{"formula": "Lu2InSn", "sg": "P4/mmm, No. 123", "xc": "ML-PBEsol", "formation energy [eV per atom]": -0.56}